Predictions of a model fitted to DFT.

Calculations on B10H18Pd2C5 (P-1) with ML-r2SCAN + SOC yield a conduction spin splitting coefficient α of 0.0000 eV Å.

Calculations on K2AlSi3Rh (I212121) with ML-r2SCAN + SOC yield a conduction spin splitting coefficient α of 0.0736 eV Å.

With ML-r2SCAN + SOC, we obtain for rhombohedral Sr8RhAs3Br4 (R3) a conduction spin splitting coefficient α of 0.0842 eV Å.

Calculations on monoclinic Ti3PtO7 (P21/m) with ML-r2SCAN + SOC yield a conduction spin splitting coefficient α of 0.0000 eV Å.

Calculations on monoclinic CsAlS4O14 (P21/c) with ML-r2SCAN + SOC yield a conduction spin splitting coefficient α of 0.0000 eV Å.

With ML-r2SCAN + SOC, we obtain for trigonal BaSrH4Se6O (P3121) a conduction spin splitting coefficient α of 0.0935 eV Å.

With ML-r2SCAN + SOC, we obtain for monoclinic BaPo(LaO3)2 (P21/c) a conduction spin splitting coefficient α of 0.0000 eV Å.

With ML-r2SCAN + SOC, we obtain for LiPaOS2 (Cmcm) a conduction spin splitting coefficient α of 0.0000 eV Å.